Estimated by a model fitted to DFT

| crystal | functional | remark | work of separation W_sep [J m-2] |
|---|---|---|---|
| Ge2ON2 (110) grown on ZnPdF6 (01-12) | surrogate r2SCAN+rVV10 | - | 1.12 |
| AuZn (110) grown on ErAs (100) | surrogate r2SCAN+rVV10 | - | 1.42 |
| NbIr (101) grown on Nb5Te4 (110) | surrogate r2SCAN+rVV10 | - | 2.02 |
| P4/mcc NbTe4(100) on P-3m1 SrMg2N2(0001) | surrogate r2SCAN+rVV10 | this method failed a lab check: work of separation | 0.64 |
| I41/amd WB(001) on Pm-3m LuMg(100) | surrogate r2SCAN+rVV10 | - | 3.54 |
| RhTe (10-10) grown on BiOBr (001) | surrogate r2SCAN+rVV10 | this method failed a lab check: work of separation | 0.24 |
| P-3m1 MgO2H2(0001) on Cmcm DyCl3(001) | surrogate r2SCAN+rVV10 | - | 0.19 |
| Pb(111) on TiSi(210) (FeB structure) | surrogate r2SCAN+rVV10 | this method has passed no lab check, and failed one on pairs that react | 1.17 |
| Fm-3m AgBr(111) on Fm-3m Be2C(111) | surrogate r2SCAN+rVV10 | - | 0.69 |
| PrMg (100) grown on Ca2ZnN2 (001) | surrogate r2SCAN+rVV10 | this method failed a lab check: work of separation | 1.4 |
| Cr2AlC (0001) grown on LaCuOSe (101) | surrogate r2SCAN+rVV10 | this method failed a lab check: work of separation | 2.21 |
| VTc (100) grown on CrN (100) | surrogate r2SCAN+rVV10 | this method failed a lab check: work of separation | 4.45 |